# ML estimates (not calculations)

With ML-r2SCAN+U, we obtain for SnCO$_3$ [P4$_2$/m] (at 300 K) a lattice thermal diffusivity of 0.6 mm²/s.
With ML-r2SCAN, we obtain for SrSm2ZnO5 [Pnma] (at 300 K) a lattice thermal diffusivity of 0.9 mm²/s.
With ML-r2SCAN, we obtain for C$_{10}$H$_4$F$_4$O$_2$ [P$\bar{1}$] (at 300 K) a lattice thermal diffusivity of 1.2 mm²/s.
Calculations on the manganese niobium oxide Mn$_4$Nb$_2$O$_9$ [Cc] (at 300 K) with ML-r2SCAN+U yield a lattice thermal diffusivity of 1.1 mm²/s.
Calculations on Rb4IrO4 [C2/m] (at 300 K) with ML-r2SCAN yield a lattice thermal diffusivity of 0.8 mm²/s.
Calculations on Mn2ZnNiS4 [I-42m] (at 300 K) with ML-r2SCAN yield a lattice thermal diffusivity of 6 mm²/s.
Calculations on Mo$_2$Se$_2$C [P6$_3$/mmc] (at 300 K) with ML-r2SCAN yield a lattice thermal diffusivity of 20 mm²/s.
Calculations on Y$_2$Zr$_2$O$_5$Se$_2$ [I4/mmm] (at 300 K) with ML-r2SCAN yield a lattice thermal diffusivity of 3.2 mm²/s.
With ML-r2SCAN+rVV10, we obtain for Cs$_9$Cu$_9$Bi$_4$As$_2$O$_{18}$ [Fmm2] (at 300 K) a lattice thermal diffusivity of 0.38 mm²/s.
With ML-r2SCAN+rVV10, we obtain for Cs$_2$Zn$_2$SnAs$_2$Se$_8$ [R3m] (at 300 K) a lattice thermal diffusivity of 0.37 mm²/s.
With ML-r2SCAN+rVV10, we obtain for the lanthanum silver selenide LaAgSe$_2$ [P2$_1$/m] (at 300 K) a lattice thermal diffusivity of 0.6 mm²/s.
Calculations on CsY$_2$AsS$_2$ [P$\bar{3}$m1] (at 300 K) with ML-r2SCAN yield a lattice thermal diffusivity of 2.9 mm²/s.
Calculations on Sr6NiRu2O12 [C2/m] (at 300 K) with ML-r2SCAN+U yield a lattice thermal diffusivity of 1.3 mm²/s.
With ML-r2SCAN+rVV10, we obtain for NbOAt$_2$ [C2/m] (at 300 K) a lattice thermal diffusivity of 5 mm²/s.
With ML-r2SCAN, we obtain for the francium scandium sulfide FrScS$_2$ [R$\bar{3}$m] (at 300 K) a lattice thermal diffusivity of 2.3 mm²/s.
Calculations on the beryllium cadmium selenide BeCdSe$_2$ [P$\bar{4}$m2] (at 300 K) with ML-r2SCAN+rVV10 yield a lattice thermal diffusivity of 6 mm²/s.
With ML-r2SCAN+rVV10, we obtain for Ba2ScPaS6 [P21/c] (at 300 K) a lattice thermal diffusivity of 0.9 mm²/s.
With ML-r2SCAN, we obtain for the zinc selenide ZnSe$_2$ [I4/mcm] (at 300 K) a lattice thermal diffusivity of 1.3 mm²/s.
With ML-r2SCAN+rVV10, we obtain for LiAl$_3$B$_2$AsS$_5$ [R$\bar{3}$m] (at 300 K) a lattice thermal diffusivity of 6 mm²/s.
Calculations on the strontium lanthanum rubidium oxide SrLaRbO$_3$ [P2$_1$/m] (at 300 K) with ML-r2SCAN yield a lattice thermal diffusivity of 1.5 mm²/s.
Calculations on In2Pt2Se7 [Fd-3m] (at 300 K) with ML-r2SCAN yield a lattice thermal diffusivity of 2.4 mm²/s.
With ML-r2SCAN, we obtain for YScAlGaO$_6$ [P$\bar{1}$] (at 300 K) a lattice thermal diffusivity of 2.5 mm²/s.
Calculations on Y$_2$Sc$_3$Fe$_3$Co$_2$Te$_5$O$_{30}$ [Imm2] (at 300 K) with ML-r2SCAN yield a lattice thermal diffusivity of 1.3 mm²/s.
With ML-r2SCAN, we obtain for ordered Mg$_{0.75}$Zn$_{0.25}$O [Cm] (at 300 K) a lattice thermal diffusivity of 13 mm²/s.